1. TbAgTe2 (P3m1): ML-HSE06 (remark: 4f levels left out) estimated band gap 1.7 eV
2. In0.3125Al0.5Ga0.1875As0.1875P0.8125/GaAs0.3125P0.6875 on GaAs(110): ML-HSE06 with spin–orbit coupling (remark: this method failed a lab check) hole barrier from the first layer into the second -0.4 eV
3. Rh (111)/C (111) (diamond type): ML-r²SCAN+rVV10 with HSE06 band edges electron barrier 4.0 eV
4. LaPtHf (Pnma), (100) surface: ML-r²SCAN+rVV10 surface energy 1.4 J/m2
5. melt-quenched amorphous In16.7Sn13.7Ga4.2Zn3.4O62: ML-r²SCAN+rVV10 (remark: a learned potential made the glass) formation energy -1.8 eV/atom
6. junction between Sr0.5Ba0.5TiO3 and Y0.5La0.5ScO3 (substrate: CaTiO3(001)): an ML model of a dielectric-dependent hybrid with spin–orbit coupling (remark: this method failed a lab check) hole barrier from the first layer into the second 0.2 eV
7. Sr10Mg3BSb7As2 (P21): ML-r²SCAN+rVV10 (remark: without LO-TO splitting) top optical phonon 559 cm-1
8. melt-quenched amorphous ZrAsPTe (atomic ratio Zr:As:P:Te = 47:18:7:28): ML-r²SCAN+rVV10 (remark: a learned potential made the glass) density 6.0 g/cm³
9. PdCu6Fe4LaNa(100) slab (P42/mnm): ML-r²SCAN work function 3.4 eV
10. Y2OCl2 (R-3m), (0001) surface: ML-r²SCAN+D4 surface energy 0.1 J/m2
11. Fe2Zr4N(100) slab (Fd-3m): ML-r²SCAN work function 3.4 eV
12. amorphous Si15In7Ge61Se17: ML-r²SCAN+rVV10 (remark: a learned potential made the glass) Young's modulus 69 GPa
13. Sc2HoTe(010) slab (Cmcm): ML-RPBE adsorption energy of CH3 by RPBE 0.1 eV
14. ScN (P63mc), N migration by the vacancy mechanism, charge: -3, path: the easiest: ML-r²SCAN on a learned potential's paths migration barrier 2.3 eV
15. melt-quenched amorphous In16.3Sn10.2Al7.6Ga3.8O62: ML-r²SCAN+rVV10 (remark: a learned potential made the glass) density 6.1 g/cm³
16. CuIrGa2N (C2/m): ML-r²SCAN estimated band gap 0.0 eV